Machine-learning estimates, not calculations

Vacancy-mediated S diffusion on the O sublattice in bixbyite Y2O3 in Ia-3 (q = 0) was studied in surrogate r2SCAN meta-GGA, where its migration barrier equals 2.86 eV. Within estimated r2SCAN meta-GGA, vacancy-mediated H diffusion on the Ta sublattice in rocksalt TaC in Fm-3m is found to have a migration barrier of 3.41 eV. Within estimated r2SCAN meta-GGA, Ga diffusing interstitially in bixbyite In2O3 in Ia-3 (q = +3) is found to have a migration barrier of 1.06 eV. Vacancy-mediated I diffusion on the O sublattice in α-quartz SiO2 in P3221 (q = +1) was studied in surrogate HSE06 hybrid DFT, where its migration barrier equals 4.99 eV. Within ML-HSE06 hybrid DFT, Ge diffusing interstitially in orthorhombic YF3 in Pnma (q = 0) is found to have a migration barrier of 0.69 eV. Within estimated r2SCAN meta-GGA, vacancy-mediated Mn diffusion on the Si sublattice in fluorite-type NiSi2 in Fm-3m is found to have a migration barrier of 1.91 eV. Within ML-r2SCAN meta-GGA, vacancy-mediated Fe diffusion on the Zn sublattice in ZnO (q = -1) is found to have a migration barrier of 1.13 eV. Within ML-predicted HSE06 hybrid DFT, Ni diffusing interstitially in GaN (q = +1) is found to have a migration barrier of 0.79 eV. As diffusing interstitially in zircon-type HfSiO4 in I41/amd (q = +1) was studied in ML-estimated HSE06 hybrid DFT, where its migration barrier equals 0.68 eV. Within surrogate r2SCAN meta-GGA, S diffusing interstitially in bulk 2H-WSe2 in P63/mmc (q = -2) is found to have a migration barrier of 1.39 eV. Within surrogate HSE06 hybrid DFT, Ti diffusing interstitially in Si (q = +2) is found to have a migration barrier of 1.59 eV. Vacancy-mediated Sb diffusion on the Mo sublattice in Mo was studied in estimated r2SCAN meta-GGA, where its migration barrier equals 1.72 eV. Vacancy-mediated Zr diffusion on the Si sublattice in 4H-SiC in P63mc (q = +1) was studied in estimated r2SCAN meta-GGA, where its migration barrier equals 4.67 eV. Within surrogate HSE06 hybrid DFT, Cu migration by the interstitial mechanism in ZrSiO4 in I41/amd (zircon-type, charge 0) is found to have a migration barrier of 0.15 eV. Ar diffusing interstitially in ordered ferroelectric HfZrO4 in Pc (q = 0) was studied in ML-r2SCAN meta-GGA, where its migration barrier equals 1.49 eV. Mn diffusing interstitially in cuprite Cu2O in Pn-3m (q = +1) was studied in ML-HSE06 hybrid DFT, where its migration barrier equals 0.63 eV. Within estimated r2SCAN meta-GGA, B diffusing interstitially in β-Ga2O3 in C2/m (q = +1) is found to have a migration barrier of 1.36 eV. Vacancy-mediated Ag diffusion on the C sublattice in diamond-cubic C in Fd-3m (q = -1) was studied in ML-predicted r2SCAN meta-GGA, where its migration barrier equals 9.66 eV. Within estimated r2SCAN meta-GGA, Sb diffusing interstitially in monoclinic ZrO2 in P21/c (q = +3) is found to have a migration barrier of 2.41 eV. Within estimated r2SCAN meta-GGA, vacancy-mediated La diffusion on the Zn sublattice in ZnSe (q = -1) is found to have a migration barrier of 1.78 eV. Within ML-r2SCAN meta-GGA, Cl migration by the interstitial mechanism in TiO2 in I41/amd (anatase, charge +3) is found to have a migration barrier of 1.42 eV. Within ML-predicted r2SCAN meta-GGA, Sr diffusing interstitially in GaP (q = +2) is found to have a migration barrier of 1.44 eV. C migration by the interstitial mechanism in Y3Al5O12 in Ia-3d (garnet, charge +2) was studied in surrogate HSE06 hybrid DFT, where its migration barrier equals 1.35 eV. Within ML-predicted r2SCAN meta-GGA, Co migration by the interstitial mechanism in Al2O3 in C2/m (θ-phase, charge +3) is found to have a migration barrier of 1.36 eV.